compound & space group & method & volume-normalised absorption cross-section of a small spherical particle in water over 700–1350 nm [μm²/μm³] \\
\hline
BaMgAu$_{3}$ & Cmcm & ML-r²SCAN & 5.8 \\
Y$_{2}$ZnPd & I4mm & ML-r²SCAN & 6.2 \\
NbRh$_{6}$Y$_{5}$ & Cmmm & ML-r²SCAN & 6.4 \\
La$_{6}$CuS$_{2}$ & P$\bar{6}$2m & ML-r²SCAN & 4.4 \\